Machine-learning estimates, not calculations

compound	case	theory	remark	result
anatase O2Ti	molybdenum–vacancy pair moving on the titanium sublattice, q=-2	surrogate DFT (r2SCAN)	-	migration barrier 2.65 eV
4H-CSi	calcium on the silicon site next to the silicon self-interstitial	surrogate hybrid DFT (HSE06)	shallow levels aren't counted	(0/-2) CTL above the VBM 3.09 eV